{"compound": "film of orthorhombic Na2PtO2 (011) on orthorhombic InS (101)", "method": "ML-r²SCAN+rVV10 with HSE06 band edges", "valence offset (film less substrate) [eV]": -0.06}